Estimates for ideal, clean interfaces

P63/mmc V2AlC(0001) on P3121 AlAsO4(0001) / ML-r2SCAN+rVV10 (remark: this method failed a lab check: work of separation) / ideal work of separation: 3.42 J m⁻²
tetragonal SnO2 (100) on monoclinic HfSe3 (001) / ML-r2SCAN+rVV10 / ideal work of separation: 0.28 J m⁻²
I4/mcm Hf2Ge(112) on P63mc BeO(0001)B / ML-r2SCAN+rVV10 (remark: this method failed a lab check: work of separation) / ideal work of separation: 1.74 J m⁻²
Fm-3m NaBr(100) on Pnma BaCu2S2(100) / ML-r2SCAN+rVV10 / ideal work of separation: 0.58 J m⁻²
Os(0001) on VN(001) (rock salt structure) / ML-r2SCAN+rVV10 (remark: this method has passed no lab check, and failed one on pairs that react) / ideal work of separation: 2.85 J m⁻²
Ibam Ti6Ge5(010) on Pm-3m TbMg(100) / ML-r2SCAN+rVV10 / ideal work of separation: 2.65 J m⁻²
face-centered cubic Ag (111) on cubic BaTe (100) / ML-r2SCAN+rVV10 (remark: this method failed a lab check: work of separation) / ideal work of separation: 0.74 J m⁻²
kesterite Cu2ZnGeTe4 (001) on tetragonal Ba2CaWO6 (001) / ML-r2SCAN+rVV10 / ideal work of separation: 1.12 J m⁻²
Fm-3m Ag(100) on P4/nmm PrOBr(001) / ML-r2SCAN+rVV10 (remark: this method failed a lab check: work of separation) / ideal work of separation: 0.42 J m⁻²
tetragonal TaMoN (001) on cubic Si (100) / ML-r2SCAN+rVV10 (remark: this method failed a lab check: work of separation) / ideal work of separation: 1.64 J m⁻²
orthorhombic FeAl6 (001) on fcc Rh (110) / ML-r2SCAN+rVV10 / ideal work of separation: 5.63 J m⁻²
I4/mmm VNi3(001) on Fm-3m HfN(100) / ML-r2SCAN+rVV10 / ideal work of separation: 3.29 J m⁻²
L12 Ni3Si (100) on hexagonal PdTe (10-11) / ML-r2SCAN+rVV10 / ideal work of separation: 2.86 J m⁻²
hexagonal Cd (0001) on tetragonal NbP (103) / ML-r2SCAN+rVV10 / ideal work of separation: 1.15 J m⁻²
tetragonal Pt3Ge (101) on α2-Ti3Al (0001) / ML-r2SCAN+rVV10 / ideal work of separation: 5.02 J m⁻²
R-3m Al4C3(0001) on F-43m CuI(111)A / ML-r2SCAN+rVV10 / ideal work of separation: 0.41 J m⁻²